Machine-learning estimates, not calculations

estimated HSE06 run on m-HfO2, complex of a N atom occupying an O site and a N_i interstitial (remark: shallow levels aren't counted) finished: ε(+1/0) above the valence band maximum = 2.42 eV